- Sc₂BiP in I-42d: ML-r2SCAN+rVV10 elastic modulus 88 GPa
- Ta₃Co₃As₄ in I-43d: ML-r2SCAN+rVV10 elastic modulus 238 GPa
- BeAl₂GeO₆ in Pnma: ML-r²SCAN elastic modulus 338 GPa
- Ba₃In₉Bi₂ in Immm: ML-r²SCAN elastic modulus 39.8 GPa
- NbMoGaC in P-3m1: ML-r²SCAN elastic modulus 270 GPa
- SrHfSe₂ in P6₃/mmc: ML-r2SCAN+rVV10 elastic modulus 121 GPa
- TaIr7 in P-3m1: ML-r²SCAN elastic modulus 547 GPa
- Li2InAlTe4 in C2: ML-r2SCAN+rVV10 elastic modulus 32.6 GPa
- ZnNiPtSe₂ in P2₁/m: ML-r²SCAN elastic modulus 66 GPa
- FePdCuZn in F-43m: ML-r²SCAN elastic modulus 100 GPa
- Mn₂Cu₉ in P2₁/c: ML-r²SCAN elastic modulus 145 GPa
- Nd₃CrIn₅ in Ama2: ML-r2SCAN+rVV10 elastic modulus 89 GPa
- AgRhCuAl in F-43m: ML-r²SCAN elastic modulus 105 GPa
- NaNbSb₂O₆ in Pa-3: ML-r2SCAN+U elastic modulus 86 GPa
- Sm₂Y₃Th₃Pt₂₄ in P4/mmm: ML-r²SCAN elastic modulus 192 GPa
- NbPd₉Sc₂ in P4/mmm: ML-r²SCAN elastic modulus 215 GPa